ML-r2SCAN gives a neutral Mg vacancy in MgSnN2 (I-42d) (Mg-rich) a defect formation energy of 7.1 eV.

ML-r2SCAN predicts that a neutral selenium vacancy in Na3LiW6Se8 (P-1) (Se-rich) has a defect formation energy of 3.3 eV.

ML-r2SCAN predicts that a neutral silicon vacancy in CaLaSi (Pnma) (Si-rich) has a defect formation energy of 2.6 eV.

ML-r²SCAN+rVV10 predicts that a neutral bismuth vacancy in Bi5As11O23 (P1) (Bi-rich) has a defect formation energy of 1.6 eV.

ML-r2SCAN gives a neutral bismuth vacancy in BiSn7 (P-43m) (Bi-rich) a defect formation energy of 1.6 eV.

ML-r2SCAN predicts that a neutral praseodymium vacancy in PrCo2B2 (I4/mmm) (Pr-rich) has a defect formation energy of 4.3 eV.

ML-r²SCAN+rVV10 gives a neutral polonium vacancy in Sr3Ga2Po5Ge3S6 (P-6) (Po-rich) a defect formation energy of 1.0 eV.

ML-r2SCAN predicts that a neutral O vacancy in Ba3Ca3GeO8 (Cm) (O-rich) has a defect formation energy of 4.4 eV.

ML-r2SCAN predicts that a neutral oxygen vacancy in AlVO4 (P-1) (O-rich) has a defect formation energy of 4.7 eV.

ML-r2SCAN predicts that a neutral strontium vacancy in SrLa2Rh9 (R-3m) (Sr-rich) has a defect formation energy of 3.4 eV.

ML-r2SCAN gives a neutral O vacancy in UO3 (Cmmm) (O-rich) a defect formation energy of 3.2 eV.

ML-r2SCAN predicts that a neutral O vacancy in CdIr2O4 (Fd-3m) (O-rich) has a defect formation energy of 3.0 eV.